Surrogate-model predictions for possibly hypothetical materials

ML-r2SCAN with hybrid band edges run on interface between a-Ti0.6Zr0.4O2 and SiGe (remark: a learned potential made the glass; this method failed a lab check) finished: electron barrier = 0.7 eV
ML-r2SCAN with hybrid band edges run on interface between a-Pr2O3 and 1L MoS2 (remark: a learned potential made the glass; this method failed a lab check; 4f levels left out) finished: electron barrier = 3.5 eV
ML-r2SCAN with hybrid band edges run on interface between a-Hf0.8P0.2O2.1 and Si (remark: a learned potential made the glass; this method failed a lab check) finished: electron barrier = 1.9 eV
ML-r2SCAN with hybrid band edges run on interface between a-Sc0.7Sn0.3O1.65 and GaN (remark: a learned potential made the glass; this method failed a lab check) finished: electron barrier = 0.6 eV